Estimated by a model fitted to DFT

Within ML-predicted HSE06, Na substituting for Ga paired with one Sr atom in place of a host Ga atom at nearest-neighbour distance in crystalline InGaZnO4, with Ga and Zn ordered in rows is found to have a charge-neutral pair binding energy of 0.86 eV.
Within ML-estimated HSE06, a complex of Fe at an interstitial site and an interstitial Fe atom at nearest-neighbour separation in β-Ga2O3 is found to have a binding energy of the +3 complex of -0.52 eV.
Within ML-HSE06, H at an interstitial site and Be occupying one In site on neighbouring sites in bixbyite In2O3 (space group Ia-3) is found to have a neutral-state association energy of 2.57 eV.
Within ML-HSE06, a complex of the Ca-on-Si substitution and Ti on the Si sublattice at nearest-neighbour separation in beta-Si3N4 is found to have a binding energy (positive if they attract) (between neutral defects) of 0.59 eV.
A sodium interstitial beside selenium on the silicon site in silicon was studied in estimated HSE06, where its complex binding energy for total charge +1 equals 0.48 eV.
One Cu atom in place of a host Zr atom paired with Ga substituting for Zr at nearest-neighbour distance in monoclinic ZrO2 was studied in estimated HSE06, where its neutral-state association energy equals 1.16 eV.
Within ML-HSE06, Cl occupying one S site paired with Se substituting for S at nearest-neighbour distance in 2H-WS2 (space group P63/mmc) is found to have a pair binding energy for a Fermi level at the conduction band's bottom of -0.04 eV.
S in place of one P atom beside Ba at an In site in zinc-blende InP was studied in estimated HSE06, where its binding energy (positive if they attract) (Fermi level at the valence band's top) equals 0.19 eV.
Within estimated HSE06, the Si_C substitutional defect next to Zn occupying one C site in diamond is found to have an energy lowering upon pairing, Si_C(0) + Zn_C(-2) → Si_C–Zn_C(-2) of -1.95 eV.
A complex of C on the N site and Hf at a Si site in sinoite (Si2N2O) was studied in surrogate HSE06, where its binding energy associated with C_N(0) + Hf_Si(0) → C_N–Hf_Si(0) equals -0.36 eV.
Within ML-predicted HSE06, a Sr_Ga substitution next to an O interstitial in cubic GaAs is found to have a binding energy of the +1 complex of 0.51 eV.
Within ML-estimated HSE06, the Mn_i defect paired with a single Ti atom replacing Mg at nearest-neighbour distance in MgO (space group Fm-3m) is found to have a binding energy of the complex formed via Ti_Mg(+1) + Mn_i(+2) → Ti_Mg–Mn_i(+3) of -0.5 eV.
The Ga_Ca-Mg_Ca complex in fluorite CaF2 was studied in surrogate HSE06, where its binding energy for Ga_Ca(-1) + Mg_Ca(0) → Ga_Ca–Mg_Ca(-1) equals 0.26 eV.
A vacant Hf site as a nearest neighbour of B occupying one Hf site in monoclinic HfO2 was studied in estimated HSE06, where its binding energy (attraction positive) for B_Hf(0) + v_Hf(0) → B_Hf–v_Hf(0) equals 1.34 eV.
As on O's site next to a vacancy of La in hexagonal La2O3 was studied in estimated HSE06, where its defect-pair binding energy for As_O(0) + v_La(-3) → As_O–v_La(-3) equals 1.12 eV.
Within ML-predicted HSE06, one Cd atom in place of a host C atom in the first coordination shell of the Al_Si substitutional defect in zinc-blende SiC is found to have a binding energy associated with Al_Si(-1) + Cd_C(-1) → Al_Si–Cd_C(-2) of -0.18 eV.